Compound; Symmetry; System; Functional; Remark; Transition level above valence band (+1/0) [eV]
AlInZnO4; Cmcm; Sn dopant on an In site; ML-r²SCAN with HSE06 band edges; further charges may be stable; 3.31
ordered Ba0.8Sr0.2O; I4/m; Ce dopant on a Sr site; ML-DFT-HSE06; further charges may be stable; 3.48
GaTaO4; P2/c; W on Ta's site; ML-DD-RSH-CAM; further charges may be stable; 4.24
Th2SiTe2; P-3m1; F dopant on a Te site; ML-DFT-HSE06; further charges may be stable; 0.49